formula  symmetry  theory  imaginary part of the dielectric constant due to interband transitions at 1 eV
IrCoLa2  P4/mmm  ML-r2SCAN  34
Au2GaY3  P6_3/mmc  ML-r2SCAN  36
FeRuMoO  P-42m  ML-r2SCAN  43
V3GeB  Cmcm  ML-r2SCAN  43
AlPd3  Pmmn  ML-r2SCAN  36
Ru5V2Ge  Pbam  ML-r2SCAN  47
ScSrAs  C2  ML-r²SCAN+rVV10  10
Al2Ag9Zn  P4/mmm  ML-r2SCAN  13